# Learned estimates of DFT results for materials that may not exist (not simulated directly)

1. orthorhombic Cs2S2 (space group No. 71): ML-r2SCAN+rVV10 shifted to the HSE06 gap Δn(589 nm) 0.16
2. KLaCuTe4 (space group P4/nmm): ML-r2SCAN+rVV10 minimum plasma frequency 0.3 eV